# Values estimated by a neural network for possibly hypothetical materials (not simulated directly)

| Crystal | Method | Remark | Unrelaxed work of separation [J m-2] |
|---|---|---|---|
| CaZr–amorphous HfO2 interface | ML-DFT-r2SCAN | a learned potential made the glass | 3.03 |
| Pt3Zr–amorphous ZrO2 interface, with 4.5 interfacial O atoms per nm² | ML-DFT-r2SCAN | a learned potential made the glass | 3.98 |
| Rh3Au–amorphous SiO2 interface | ML-DFT-r2SCAN | a learned potential made the glass | 0.26 |
| largely disordered La3Hf–amorphous ZrO2 interface | ML-DFT-r2SCAN | a learned potential made the glass | 4.37 |
| crystalline AuRu on amorphous Al2O3 | ML-DFT-r2SCAN | a learned potential made the glass | 0.87 |
| crystalline Sr3MoC4–amorphous HfSiO4 interface | ML-DFT-r2SCAN | a learned potential made the glass | 2.35 |
| crystalline InN–amorphous ZrO2 interface, with 7 interfacial O atoms per nm² | ML-DFT-r2SCAN | a learned potential made the glass | 2.95 |
| Pt3Ta on amorphous SiO2 | ML-DFT-r2SCAN | a learned potential made the glass | 0.63 |
| crystalline HfW–amorphous ZrO2 interface, with 2 interfacial O atoms per nm² | ML-DFT-r2SCAN | a learned potential made the glass | 4.23 |
| Zr3Y–amorphous Al2O3 interface | ML-DFT-r2SCAN | a learned potential made the glass | 3.60 |
| BaOs on amorphous HfO2 | ML-DFT-r2SCAN | a learned potential made the glass | 2.09 |
| Ta3Rh on amorphous Al2O3 with 7 O/nm² between them | ML-DFT-r2SCAN | a learned potential made the glass | 2.22 |
| largely disordered Ni3Zr–amorphous ZrO2 interface | ML-DFT-r2SCAN | a learned potential made the glass | 3.69 |
| Ni3Zn–amorphous HfO2 interface | ML-DFT-r2SCAN | a learned potential made the glass | 1.66 |
| crystalline InTa–amorphous Al2O3 interface | ML-DFT-r2SCAN | a learned potential made the glass | 1.31 |
| crystalline NbYC2–amorphous Al2O3 interface | ML-DFT-r2SCAN | a learned potential made the glass | 2.58 |
| Zr3Mn–amorphous ZrO2 interface, with 7 interfacial O atoms per nm² | ML-DFT-r2SCAN | a learned potential made the glass | 3.40 |
| crystalline Hf3TiC4–amorphous ZrO2 interface | ML-DFT-r2SCAN | a learned potential made the glass | 2.12 |
| Be3Ru–amorphous ZrO2 interface | ML-DFT-r2SCAN | a learned potential made the glass | 3.55 |
| crystalline HfVN2–amorphous HfO2 interface | ML-DFT-r2SCAN | a learned potential made the glass | 2.41 |
| crystalline V3MoN4–amorphous ZrO2 interface, with 7 interfacial O atoms per nm² | ML-DFT-r2SCAN | a learned potential made the glass | 3.76 |
| Sb3Ir–amorphous ZrO2 interface | ML-DFT-r2SCAN | a learned potential made the glass | 0.28 |
| TlFe on amorphous HfSiO4 | ML-DFT-r2SCAN | a learned potential made the glass | 0.23 |
| GaOs on amorphous HfO2 | ML-DFT-r2SCAN | a learned potential made the glass | 1.06 |
| Cu3Ag–amorphous ZrO2 interface | ML-DFT-r2SCAN | a learned potential made the glass | 0.85 |
| BaY–amorphous ZrO2 interface, with 4.5 interfacial O atoms per nm² | ML-DFT-r2SCAN | a learned potential made the glass | 3.74 |
| Pt3Pd–amorphous ZrO2 interface | ML-DFT-r2SCAN | a learned potential made the glass | 1.42 |
| crystalline AuPt–amorphous Al2O3 interface | ML-DFT-r2SCAN | a learned potential made the glass | 0.84 |
| Hf3Sc–amorphous ZrO2 interface | ML-DFT-r2SCAN | a learned potential made the glass | 4.57 |
| crystalline Ta3NbN4–amorphous SiO2 interface | ML-DFT-r2SCAN | a learned potential made the glass | 0.52 |
| Ta3Nb–amorphous Al2O3 interface, with 7 interfacial O atoms per nm² | ML-DFT-r2SCAN | a learned potential made the glass | 2.06 |
| W3Sc–amorphous HfSiO4 interface | ML-DFT-r2SCAN | a learned potential made the glass | 2.57 |